# Machine-learning estimates for known or invented materials (not simulated directly)

When monoclinic Y3ZnFe5Sn3Pt8 (space group C2/m) is calculated with ML-DFT-r2SCAN, the shear modulus of elasticity is 42.8 GPa. When monoclinic NiAuSe4 (space group P2/m) is calculated with ML-DFT-r2SCAN, the compression modulus is 40.1 GPa. When Fm-3m Pt(100)/Pn-3m SiC2N4(100) is calculated with ML-r2SCAN+rVV10 with HSE06 band edges (remark: this method failed a lab check), the n-type SBH is 3.71 eV. When a-SiYAlOx (Si:Y:Al = 82:9:9) is calculated with ML-DFT-HSE06 (remark: a learned potential made the glass), the predicted E_g including tail states is 6.06 eV. We ran ML-r2SCAN and r2SCAN+rVV10 on monoclinic C18H18OSi (space group P2_1) and found that its static dielectric constant κ is 3.62. When a-Ge–Te–Se (19 at.% Ge, 51 at.% Te and 30 at.% Se) is calculated with ML-r2SCAN+rVV10 (remark: a learned potential made the glass), the elastic modulus (E) is 17.1 GPa. When the VSe2–1L BiOCl interface is calculated with ML-r2SCAN+rVV10 with HSE06 band edges (remark: this method failed a lab check), the n-type SBH is 0.55 eV. When triclinic CuSe6F2 (space group P-1) is calculated with ML-r2SCAN+rVV10, the E_f is -0.49 eV atom⁻¹. We ran ML-r2SCAN+rVV10 on a-TaTiBiOx (Ta:Ti:Bi = 55:36:9) (remark: a learned potential made the glass) and found that its per-atom formation energy is -3.01 eV atom⁻¹. We ran ML-DFT-HSE06 on the (1 1 4) surface of tetragonal EuBi2O4Cl (space group P4/mmm) (from the bulk band edges) and found that its E_vac − E_VBM is 6.44 eV. We ran ML-DFT-r2SCAN on cubic LiCuAs (space group F-43m) and found that its electrical resistivity at 300 K is 10.4 μΩ-cm. We ran ML-r2SCAN+rVV10 on monoclinic BeGe2Os2Rh (space group Pm) and found that its E_f is -0.15 eV atom⁻¹. We ran ML-r2SCAN+U on the (10-11) surface of rhombohedral CaCo3Ti4O12 (space group R3) and found that its specific surface energy is 1.30 J m⁻². When a-Si-Zr-Sc-O-N (cation ratio Si:Zr:Sc = 81:10:9, N/(N+O) = 0.66) is calculated with ML-DFT-r2SCAN (remark: a learned potential made the glass), the ε_s is 9.8. We ran ML-r2SCAN+rVV10 with HSE06 band edges on F-43m ZnTe(110) deposited on P4_2/nmc Zn3P2(001) and found that its valence band offset ΔE_v (positive if lower in Zn3P2) is -0.53 eV. We ran ML-r2SCAN+rVV10 on a neutral barium vacancy in monoclinic BaSrCa2Si2 (space group Cm) (under barium-rich conditions) and found that its ΔE_f is 2.51 eV. We ran ML-DFT-r2SCAN on monoclinic Ge9Mo10Ir5 (space group P2_1/m) (remark: without LO-TO splitting) and found that its highest optical phonon frequency at Γ is 303 cm⁻¹. When rhombohedral Sr3LaNb3O12 (space group R3) is calculated with ML-DFT-r2SCAN, the static dielectric constant κ is 52.0. We ran ML-r2SCAN+rVV10 on P6_3cm YInO3(11-20) on Cmcm CaSO4(100) (remark: this method failed a lab check) and found that its work of separation per unit area is 0.73 J m⁻². We ran ML-DFT-r2SCAN on orthorhombic BaCaZn2O4 (space group Pnma) (temperature: 300) and found that its lattice contribution to the thermal conductivity at 300 K (directional average, single isotope per element, r2SCAN + BTE) is 2.77 W/mK. When Pmc2_1 AlInN2(100) [wurtzite (11-20)] on Cmc2_1 Cs2S3(010) is calculated with ML-r2SCAN+rVV10 (remark: this method failed a lab check), the work of separation per unit area is 0.69 J m⁻². We ran ML-r2SCAN, quasi-harmonic to first order on orthorhombic Sc2MoO6 (space group Pmn2_1) and found that its r²SCAN orientation-averaged coefficient of linear thermal expansion at 300 K is 7.0 ppm/K. When a hydrogen interstitial in tetragonal Zn2SbI (space group I-42d) is calculated with an ML model of the study of a defect (r2SCAN+rVV10, against HSE06's band edges) (remark: further charges may be stable), the mid-gap defect formation energy in the most favourable chemical-potential limit is 1.53 eV. We ran ML-DFT-r2SCAN on Mg3FeTa3C8 (space group P2221) and found that its predicted energy gap is 0.00 eV. We ran ML-DFT-r2SCAN on orthorhombic RhBO3 (space group Pnma) (at T = 300 K) and found that its κ_lat without phonon-isotope scattering is 44 W/mK. When a-Ge–Te–S (44 at.% Ge, 34 at.% Te and 22 at.% S) is calculated with ML-DFT-r2SCAN (remark: a learned potential made the glass), the ε_s is 22.2. We ran ML-DFT-r2SCAN on an isolated W solute atom in cubic Al (aluminum) (space group Fd-3m) and found that its solution energy E_sol (elemental solute reference) is 0.01 eV. We ran ML-HSE06 + SOC on the Ge1−xSnx (x = 0.125)–Ge1−xSnx (x = 0.09375) heterointerface on a (001) Si0.75Ge0.25 substrate (remark: this method failed a lab check) and found that its valence band offset ΔE_v (positive if lower in Ge0.90625Sn0.09375) is 0.05 eV. When the (010) surface of Mn2FeRuRh2 (space group Cm) is calculated with ML-r2SCAN+rVV10, the specific surface energy is 2.59 J m⁻². We ran ML-DFT-r2SCAN on Co–Cr–W–B metallic glass (36 at.% Co, 35 at.% Cr, 6 at.% W and 23 at.% B) (remark: a learned potential made the glass; the modulus is about 15% above a fully relaxed glass's) and found that its elastic modulus (E) is 187 GPa. We ran ML-DFT-r2SCAN on Pd10Ga7 (space group C2/m) and found that its shear modulus of elasticity is 42.8 GPa. When ScHf4Ba5 (space group Immm) is calculated with ML-DFT-r2SCAN, the E_f is 0.19 eV atom⁻¹.